Every entry in this file is a machine-learned estimate of what the listed functional would return, not a calculated or measured result. Some random noise has been added.

When an empty Se lattice site and S occupying one Se site in adjacent positions in the ZnSe lattice is treated with ML-HSE06, the pair dissociation energy (energy needed to split the neutral pair into isolated neutral defects) is about 0.6 eV.
For one Br atom in place of a host As atom and interstitial Mn in adjacent positions in the zinc-blende AlAs lattice, the ML-HSE06 neutral-pair binding energy is 0.33 eV.
For the vacancy-centred C2Al2V cluster in Si (Fd-3m), ML-HSE06 gives the vacancy-dopant cluster binding energy (amount by which the neutral cluster lies below all its isolated neutral parts) as about 3.0 eV.
For an interstitial Mo atom at the interface between GdSi2 and Si(001) (remark: an idealized interface), ML-r2SCAN gives the segregation energy (minimum dopant energy over interface sites minus its energy within the semiconductor) as -2.7 eV.
The ML-HSE06 number for the binding energy (separated minus paired, all defects neutral) of the B_i defect directly beside a vacancy on the O sublattice in TiO2 (I41/amd) is about -0.36 eV.
Within ML-r2SCAN, the work of separation for TiN(001) on NaCl(001) (rock salt structure) with B at 11.6 atoms per nm² trapped beneath the film (remark: not checked against measurements) comes to about 0.08 J/m2.
ML-HSE06 neutral binding energy (referenced to the two isolated neutral defects, positive if pairing is favoured) for Ga2O3 with Y at a site normally held by Ga sitting right next to an extra Pt atom between lattice sites: about 0.8 eV.
When Sb(0001) on rock salt-type NaCl(001) with 0.86 ML of Ti trapped beneath the film (remark: not checked against measurements) is treated with ML-r2SCAN, the work of separation (relaxed, with the impurity staying on whichever surface gives the lower energy) is 0.12 J/m².
We report the ML-r2SCAN segregation energy (dopant energy at the best interface site minus that inside the semiconductor) for the Os (hcp)/Si(110) interface with one S atom in place of a host Si atom (remark: an idealized interface) as -1.87 eV.
Evaluating the binding energy for the P_Te substitutional defect directly beside the Hf-on-Zn substitution in zinc-blende ZnTe (remark: all defects neutral) with ML-HSE06 gives 2.3 eV.
In this work, the work of separation (relaxed separated slabs minus the joined interface, per unit area, with the impurity on its preferred side) for Cr(110) in contact with Pb-ended tetragonal perovskite-type PbTiO3(100) across an interface containing a sheet density of 6.1e14 S atoms per cm² (remark: not checked against measurements) at the ML-r2SCAN level is 0.34 J/m2.
Property: trapping energy (energy released when the neutral cluster binds one more neutral interstitial); system: an interstitial S atom attached to a vacancy with one Se on neighbouring lattice sites in Ge (Fd-3m); ML-HSE06 value: 3.3 eV.
Density functional theory with ML-HSE06 puts the neutral complex binding energy for one Fe atom in place of a host Si atom and a single Se atom replacing Ge in adjacent positions in the SiGe (F-43m) lattice at 2.1 eV.
Based on ML-r2SCAN, the bulk-to-interface transfer energy (dopant energy at the best interface site minus that in the semiconductor) for S substituting for Si in the interfacial region of PdGa/Si(110) (remark: an idealized interface) is estimated at about -1.75 eV.
Based on ML-r2SCAN+rVV10, the interfacial work of separation (both surfaces relaxed, impurity retained by the one that binds it more strongly) for a layer of Na(110) on a substrate of rhombohedral perovskite-type LaAlO3(10-10) with a sheet density of 1.1e15 B atoms per cm² sandwiched between them (remark: this method failed a lab check: a work of adhesion's change between two substrates) is estimated at 1.1 J/m2.
If you need the best-site segregation energy for a single B atom replacing Si at the boundary between Si(001) and a film of HfN (remark: an idealized interface), ML-r2SCAN gives -0.6 eV.
Next is the nearest-neighbour pair of an extra Au atom between lattice sites and Al occupying one Sn site in SnO (remark: all defects neutral), where ML-HSE06 puts the pair binding energy at 0.96 eV.
